Machine-learning estimates, not calculations

| Formula | Functional | Remark | Work of separation [J/m²] |
|---|---|---|---|
| Mn3Ga(001) [I4/mmm]/CaP(10-10) [P-62m] junction | ML-predicted r2SCAN+rVV10 | this method failed a lab check: work of separation | 2 |